Properties predicted by machine learning for known or invented materials (not simulated directly).

[ML-r²SCAN] Cr8P5 (space group Amm2, orthorhombic): bulk elastic modulus = 91 GPa
[ML-r²SCAN] Hf3Mn4Ir2 (space group C2/m): shear modulus of elasticity = 79 GPa
[ML-HSE06] melt-quenched amorphous Si15.8Ta14.5Sr1.9O63.7N4.1 (remark: a learned potential made the glass): predicted band gap including tail states = 4.4 eV
[an ML model of a learned potential] melt-quenched amorphous Si26.7Ta6.1Mg5.3O37.7N24.1: specific mass = 3.7 g/cm3
[ML-r²SCAN] CaAg6O4 (space group Pnna, orthorhombic): hole effective mass m_h* = 2.5 m0
[ML-r²SCAN] Zr10PtSb5 (space group I4/mmm): E_form = -0.8 eV atom⁻¹
[ML-r2SCAN+rVV10] Cd (0001) contact to 1L-PtTe2: ideal work of separation (unrelaxed) = 0.6 J m⁻²
[ML-HSE06] Ca2Ru3O8 (space group C2/m, monoclinic): high-frequency relative permittivity = 5.5